Estimates for ideal, clean interfaces

According to ML-estimated r2SCAN+rVV10, δ-TaNi3(100)/monoclinic TaS3(10-1) has a work of separation of 1.5 J/m². At the ML-estimated r2SCAN+rVV10 level, hexagonal TiB2(0001)/cubic ZrO2(111) (remark: this method failed a lab check: work of separation) shows a work of separation of 2.7 J/m². According to ML-estimated r2SCAN+rVV10, cubic CsF(110)/tetragonal CuInSe2(110) has a work of separation of 0.7 J/m². According to ML-estimated r2SCAN+rVV10, orthorhombic VB(010)/cubic NbRuSb(110) (remark: this method failed a lab check: work of separation) has a work of separation of 4 J/m². At the ML-estimated r2SCAN+rVV10 level, β-BeO2H2(001)/cubic NaF(100) shows a work of separation of 0.4 J/m². According to ML-estimated r2SCAN+rVV10, orthorhombic Sr3Sn2O7(100)/tetragonal Cu2ZnSiTe4(001) has a work of separation of 0.8 J/m². At the ML-estimated r2SCAN+rVV10 level, P63/mmc Ti2AlC(0001) on Pm-3m TbMg(111) shows a work of separation of 2.8 J/m². According to ML-estimated r2SCAN+rVV10, orthorhombic ScGe(111)/hexagonal Hf5Ge3(10-10) has a work of separation of 3.1 J/m². At the ML-estimated r2SCAN+rVV10 level, cubic NaCl(100)/tetragonal RbN3(001) shows a work of separation of 0.3 J/m². According to ML-estimated r2SCAN+rVV10, monoclinic Ga4GeO8(001)/hexagonal MoTe2(0001) has a work of separation of 0.4 J/m². At the ML-estimated r2SCAN+rVV10 level, wurtz-stannite AgCd2GaS4(010)/rhombohedral Ba2NF(01-12) shows a work of separation of 0.7 J/m². According to ML-estimated r2SCAN+rVV10, P63/mmc V2AlC(0001) on P-6m2 WC(11-20) has a work of separation of 6.1 J/m². According to ML-estimated r2SCAN+rVV10, hexagonal Be(10-10)/orthorhombic NiSi(001) has a work of separation of 3 J/m². According to ML-estimated r2SCAN+rVV10, orthorhombic Ca3VN3(010)/trigonal ZrSe2(0001) has a work of separation of 0.9 J/m². According to ML-estimated r2SCAN+rVV10, cubic ThO2(110)/orthorhombic perovskite NdScO3(001) has a work of separation of 1.7 J/m². According to ML-estimated r2SCAN+rVV10, hexagonal Hf5Si3(0001)/rhombohedral Bi(0001) has a work of separation of 2 J/m². At the ML-estimated r2SCAN+rVV10 level, B2 NdZn(110)/cubic C(100) (remark: this method failed a lab check: work of separation) shows a work of separation of 3.4 J/m². According to ML-estimated r2SCAN+rVV10, cubic ScSb(100)/trigonal HfTe2(0001) has a work of separation of 0.3 J/m². According to ML-estimated r2SCAN+rVV10, P6/mmm YB2(11-20) on Im-3m V(100) has a work of separation of 3.4 J/m². According to ML-estimated r2SCAN+rVV10, bcc Cs(110)/rhombohedral CuRhO2(01-12) (remark: this method failed a lab check: work of separation) has a work of separation of 0.9 J/m². According to ML-estimated r2SCAN+rVV10, monoclinic NbSb2(10-1)/cubic K2Pt(111) (remark: this method failed a lab check: work of separation) has a work of separation of 0.9 J/m². According to ML-estimated r2SCAN+rVV10, orthorhombic Ru5Si3(100)/face-centered cubic Pt(110) has a work of separation of 4.8 J/m². According to ML-estimated r2SCAN+rVV10, L12 Ni3Si(111)/CsCl-type YAg(100) has a work of separation of 3.5 J/m². At the ML-estimated r2SCAN+rVV10 level, tetragonal CoPt(001)/pyrochlore Bi2Ir2O7(100) shows a work of separation of 2.2 J/m².